formula	space group	system	functional	remark	result
Mn2YSbO6	Fm-3m	interstitial F	an ML model of the study of a defect (r²SCAN, against HSE06's band edges)	further charges may be stable	formation energy of the defect with the Fermi level at mid-gap, under growth conditions that favour it 1.3 eV
triclinic CaAsNbO6	P-1	-	ML-r²SCAN	-	B0 114 GPa
triclinic ZnSiH4PtCl2	P-1	-	ML-r²SCAN and r²SCAN+rVV10	-	electronic contribution to the dielectric constant 3.9
La5Si3 on SiGe(110)	-	-	ML-r²SCAN with HSE06 band edges	this method failed a lab check	Schottky barrier to the conduction band 0.7 eV
AlO_x-inserted amorphous SiO2/HfO2	-	-	ML-r²SCAN	a learned potential made the glass; this method failed a lab check; the HfO2 is largely crystalline	threshold voltage shift 0.20 V
Tl2WO6	Pbcn	-	ML-r²SCAN	-	static dielectric constant ε0 29
orthorhombic Ti7Al2In3	Fmmm	-	ML-r²SCAN	-	formation energy -0.3 eV per atom
TiO2(100) [P4_2/mnm]/scheelite-type SrZnF4(112) junction	-	-	ML-r²SCAN+rVV10 with HSE06 band edges	-	valence band offset of TiO2 with respect to SrZnF4 2.5 eV
orthorhombic BaZnF4(010)/trigonal PtS2(0001) junction	-	-	ML-r²SCAN+rVV10 with HSE06 band edges	-	valence band offset of BaZnF4 with respect to PtS2 -3.2 eV
tetragonal K2In7	I-4	-	ML-r²SCAN	-	intraband plasma frequency 2.4 eV
Ba3NbSe2S2	Cmm2	P on Se's site	ML-r²SCAN with HSE06 band edges	further charges may be stable	trap level Et − Ev (-1/0) 0.6 eV
Ba3Sc2Ni8BP6	P-4m2	-	ML-r²SCAN	-	formation energy -0.9 eV per atom
orthorhombic SrAg2Zn	Cmcm	-	ML-r²SCAN	-	shear modulus 17 GPa
KNbO3/PbZrO3 (substrate: SrSnO3(001))	-	-	an ML model of a dielectric-dependent hybrid + spin-orbit coupling	this method failed a lab check	valence band offset of KNbO3 with respect to PbZrO3 -0.7 eV
(0001)-oriented trigonal SrZr2N3 surface	P-3m1	-	ML-GGA-PBEsol	-	surface energy γ 1.2 J/m2
Fm-3m Au(111) on P42/mnm GeO2(110)	-	-	ML-r²SCAN+rVV10	this method failed a lab check	work of separation per unit area 0.7 J/m2
tetragonal YCoB4	I4/mmm	-	ML-r²SCAN	-	intraband plasma frequency 2.0 eV
orthorhombic Sr2CaWN4	Pmn2_1	-	ML-HSEsol	-	static dielectric constant ε0 10
(110)-oriented cubic ZrB12 surface	Fm-3m	-	ML-r²SCAN	-	work function φ 4.2 eV
Ca2V2O7	P-1	neutral V vacancy, V-rich	ML-r²SCAN	-	formation energy E_f 11.6 eV
RbInAsTe	Cmcm	(001) surface	ML-r²SCAN	-	IP 4.0 eV
tetragonal Ta2VTc5	I4/mmm	-	ML-r²SCAN	-	intraband plasma frequency 5.9 eV
Ba6PdPt2Au	R3	(0001) surface	ML-RPBE	-	energy of adsorption of COOH (GGA-RPBE) -1.3 eV
tugarinovite-structured WO2(100)–Tl(0001) interface	-	-	ML-r²SCAN+rVV10	this method failed a lab check	interface separation energy 0.9 J/m2
SrBi2Ta2O9	Cmc21	Ni on Bi's site	an ML model of the study of a defect (r²SCAN, against HSE06's band edges)	further charges may be stable	formation energy of the defect with the Fermi level at mid-gap, under growth conditions that favour it 1.6 eV
orthorhombic RbCu2PS4	Ama2	sulfur interstitial (S_i)	ML-r²SCAN with HSE06 band edges	further charges may be stable	trap level Et − Ev (-1/0) 1.8 eV
film of fcc Co(100) on trigonal Ta2C(01-11)	-	-	ML-r²SCAN+rVV10	this method failed a lab check	work of separation per unit area 4.2 J/m2
monoclinic WMoNiP3	C2/m	-	ML-r²SCAN	-	formation energy -0.5 eV per atom
(112)-oriented tetragonal ReMoOs4In2 surface	P4/mmm	-	ML-r²SCAN	-	surface energy γ 1.8 J/m2
non-crystalline Si18.5Sc17.8O63.7	-	-	ML-r²SCAN	a learned potential made the glass	energy of formation -3.3 eV per atom
garnet-type Ca3In2Si3O12	-	-	ML-r²SCAN	-	electronic contribution to the dielectric constant 3.2
olivine-structured BeAl2O4(100)–Ni(001) interface	-	-	ML-r²SCAN+rVV10 with HSE06 band edges	-	Schottky barrier to the conduction band 5.0 eV